Estimates, from a fitted model

# ML-estimated polycrystalline bulk modulus [GPa]
GdAl₃C₃, 155
RhSF, 68
EuGdMg₂Sb₃, 42.4
CaHfF₆, 44.6
cubic Na₀.₉₇Sb₀.₀₃ (Im3̄m), 7.0
Cu₂SiO₄, 96
FeIO, 35.0
Co₂Cs, 27.0
Ti3Si0.86Ge0.14C2, 182
GdCoO₃, 177
Cu₀.₉₆Ti₀.₀₄, 143
PbBi₀.₈₅Y₀.₁₅O₂Cl, 53
CaHfGa₄Te₉, 30.3
Fe₁.₈Ti₀.₂O₃, 201
Ag0.1Mg0.9, 39.1
Zr1.93Sn1.07Ni2, 147
Cr₂Se, 91
BiSeCl, 30.0
Cs3Mg2Br7, 16.8
cubic VSeCu₂ (Fm3̄m), 103
YRh₄As₁₂, 129
Ni₁₅P₄, 197
tetragonal Ir₄Pd (I4/m), 311
Mg₃Sb₀.₉₉₅Bi₀.₆₄₆₇In₀.₃₄₈₃Te₀.₀₁, 42.7